Output of a DFT surrogate for known or invented materials.

- Hf5Mn6P10V4 (space group P-3m1, #164): ML-PBEsol + SOC resistivity ρ at 300 K 118 micro-ohm cm
- In4Mo5N35Ti33 (space group P4, #75): ML-DFT (PBEsol) resistivity ρ at 300 K 51 micro-ohm cm
- Mg5Pt4Au (space group P4/mmm): ML-DFT (PBEsol) resistivity ρ at 300 K 4.28 micro-ohm cm
- Ca4Ge5Mg5 (space group Cmc2_1, #36): ML-DFT (PBEsol) resistivity ρ at 300 K 92 micro-ohm cm
- AsAg (space group I41/amd): ML-r2SCAN meta-GGA resistivity ρ at 300 K 21.6 micro-ohm cm
- PPtTi2 (space group Cmcm, #63): ML-r2SCAN meta-GGA resistivity ρ at 300 K 39.6 micro-ohm cm
- Al3CsSi7Th4 (space group P4_2/mnm, #136): ML-r2SCAN meta-GGA resistivity ρ at 300 K 77 micro-ohm cm
- NiBiSe (space group P213): ML-r2SCAN meta-GGA resistivity ρ at 300 K 38.3 micro-ohm cm
- LaY4Sc (space group C2/m): ML-DFT (PBEsol) resistivity ρ at 300 K 106 micro-ohm cm
- Zr4Ti6As3P2 (space group I213): ML-PBEsol + SOC resistivity ρ at 300 K 83 micro-ohm cm
- Ir2ZnSi2 (space group I4/mmm): ML-PBEsol + SOC resistivity ρ at 300 K 16.3 micro-ohm cm
- WZnAl2 (space group I4/mmm): ML-r2SCAN meta-GGA resistivity ρ at 300 K 14.7 micro-ohm cm